{"compound": "In0.8125Ga0.1875As0.875Sb0.125/Al0.875Ga0.125Sb interface, strained to GaSb (001)", "method": "ML-HSE06 + SOC", "remark": "this method failed a lab check", "valence-band offset (first layer minus the second layer) [eV]": -0.1}
{"compound": "amorphous La71Ti16B13 oxynitride with 16% N", "method": "ML-r2SCAN+rVV10", "remark": "a learned potential made the glass", "ρ [g/cm3]": 5.7}